amorphous Hf52Sc48 oxynitride with 15% N by ML-r²SCAN with HSE06's shift (remark: a learned potential made the glass; this method failed a lab check) → predicted Eg (Tauc) 4.05 eV
a-Nb0.61La0.16Si0.14Ti0.09O2.23 by ML-r²SCAN with HSE06's shift (remark: a learned potential made the glass; this method failed a lab check) → predicted Eg (Tauc) 4.31 eV
amorphous aluminum silicon oxynitride (Si/(Al+Si) = 0.18, N/(N+O) = 0.43) by ML-r²SCAN with HSE06's shift (remark: a learned potential made the glass; this method failed a lab check) → predicted Eg (Tauc) 4.64 eV
amorphous Nb76N20B4 oxide by ML-r²SCAN with HSE06's shift (remark: a learned potential made the glass; this method failed a lab check) → predicted Eg (Tauc) 3.99 eV
amorphous silicon boron oxynitride (B/(Si+B) = 0.19, N/(N+O) = 0.19) by ML-r²SCAN with HSE06's shift (remark: a learned potential made the glass; this method failed a lab check) → predicted Eg (Tauc) 5.84 eV
a-Ti0.46Ta0.41Pb0.13O2.08 by ML-r²SCAN with HSE06's shift (remark: a learned potential made the glass; this method failed a lab check) → predicted Eg (Tauc) 4.06 eV
amorphous boron aluminum oxynitride (Al/(B+Al) = 0.45, N/(N+O) = 0.15) by ML-r²SCAN with HSE06's shift (remark: a learned potential made the glass; this method failed a lab check) → predicted Eg (Tauc) 5.81 eV
amorphous yttrium oxynitride (N/(N+O) = 0.51) by ML-r²SCAN with HSE06's shift (remark: a learned potential made the glass; this method failed a lab check) → predicted Eg (Tauc) 2.86 eV
a-Ta0.52Zn0.39W0.09O1.96 by ML-r²SCAN with HSE06's shift (remark: a learned potential made the glass; this method failed a lab check) → predicted Eg (Tauc) 4.44 eV
amorphous Sb67Ge17S16 by ML-r²SCAN with HSE06's shift (remark: a learned potential made the glass; this method failed a lab check) → predicted Eg (Tauc) 0.27 eV
amorphous zirconium hafnium oxynitride (Hf/(Zr+Hf) = 0.4, N/(N+O) = 0.4) by ML-r²SCAN with HSE06's shift (remark: a learned potential made the glass; this method failed a lab check) → predicted Eg (Tauc) 3.22 eV
a-Te0.75Sb0.22In0.03 by ML-r²SCAN with HSE06's shift (remark: a learned potential made the glass; this method failed a lab check) → predicted Eg (Tauc) 0.54 eV
a-Si0.48K0.32B0.2O1.42 by ML-r²SCAN with HSE06's shift (remark: a learned potential made the glass; this method failed a lab check) → predicted Eg (Tauc) 6.31 eV
a-Pb0.77Hf0.23O1.23 by ML-r²SCAN with HSE06's shift (remark: a learned potential made the glass; this method failed a lab check) → predicted Eg (Tauc) 2.79 eV
amorphous hafnium magnesium boron oxynitride (Mg/(Hf+Mg+B) = 0.21, B/(Hf+Mg+B) = 0.04, N/(N+O) = 0.53) by ML-r²SCAN with HSE06's shift (remark: a learned potential made the glass; this method failed a lab check) → predicted Eg (Tauc) 3.28 eV
amorphous tellurium boron oxynitride (B/(Te+B) = 0.19, N/(N+O) = 0.39) by ML-r²SCAN with HSE06's shift (remark: a learned potential made the glass; this method failed a lab check) → predicted Eg (Tauc) 2.65 eV
amorphous Co55Ca24Mg16B5 oxide by ML-r²SCAN with HSE06's shift (remark: a learned potential made the glass; this method failed a lab check) → predicted Eg (Tauc) 3.86 eV
amorphous silicon aluminum oxynitride (Al/(Si+Al) = 0.36, N/(N+O) = 0.12) by ML-r²SCAN with HSE06's shift (remark: a learned potential made the glass; this method failed a lab check) → predicted Eg (Tauc) 6.03 eV
yttrium boron phosphorus oxide glass (B/(Y+B+P) = 0.36, P/(Y+B+P) = 0.08) by ML-r²SCAN with HSE06's shift (remark: a learned potential made the glass; this method failed a lab check) → predicted Eg (Tauc) 6.20 eV
amorphous Sr55La23Hf22 oxide by ML-r²SCAN with HSE06's shift (remark: a learned potential made the glass; this method failed a lab check) → predicted Eg (Tauc) 4.74 eV
amorphous Te37Hf34Nb29 oxide by ML-r²SCAN with HSE06's shift (remark: a learned potential made the glass; this method failed a lab check) → predicted Eg (Tauc) 3.92 eV
a-Se0.53Ge0.37Ga0.1 by ML-r²SCAN with HSE06's shift (remark: a learned potential made the glass; this method failed a lab check) → predicted Eg (Tauc) 1.03 eV
a-Te0.58Ge0.26Si0.09Sb0.07 by ML-r²SCAN with HSE06's shift (remark: a learned potential made the glass; this method failed a lab check) → predicted Eg (Tauc) 0.64 eV
a-Te0.75Ge0.19Sn0.06 by ML-r²SCAN with HSE06's shift (remark: a learned potential made the glass; this method failed a lab check) → predicted Eg (Tauc) 0.44 eV
amorphous scandium boron silicon oxynitride (B/(Sc+B+Si) = 0.39, Si/(Sc+B+Si) = 0.09, N/(N+O) = 0.3) by ML-r²SCAN with HSE06's shift (remark: a learned potential made the glass; this method failed a lab check) → predicted Eg (Tauc) 4.36 eV
a-Te0.3Ge0.27Si0.23Se0.2 by ML-r²SCAN with HSE06's shift (remark: a learned potential made the glass; this method failed a lab check) → predicted Eg (Tauc) 0.91 eV
amorphous Zn50Si43W7 oxide by ML-r²SCAN with HSE06's shift (remark: a learned potential made the glass; this method failed a lab check) → predicted Eg (Tauc) 4.35 eV
amorphous Si93Ba7 oxide by ML-r²SCAN with HSE06's shift (remark: a learned potential made the glass; this method failed a lab check) → predicted Eg (Tauc) 7.01 eV
a-Nb0.66Al0.29Ti0.05O2.19 by ML-r²SCAN with HSE06's shift (remark: a learned potential made the glass; this method failed a lab check) → predicted Eg (Tauc) 4.26 eV
a-Zn0.65La0.35O1.18 by ML-r²SCAN with HSE06's shift (remark: a learned potential made the glass; this method failed a lab check) → predicted Eg (Tauc) 3.36 eV
a-Te0.38Ge0.32S0.3 by ML-r²SCAN with HSE06's shift (remark: a learned potential made the glass; this method failed a lab check) → predicted Eg (Tauc) 0.80 eV
a-Hf0.83Y0.12Al0.05O1.92 by ML-r²SCAN with HSE06's shift (remark: a learned potential made the glass; this method failed a lab check) → predicted Eg (Tauc) 5.51 eV